ML-HSE06 gives Sc4NbO8(10-1) in No. 12 (from the bulk band edges) an ionization potential (IP) of 4.0 eV.

ML-HSE06 predicts that Sr2Hf4PdO12(100) in No. 63 (from the bulk band edges) has an ionization potential (IP) of 6.3 eV.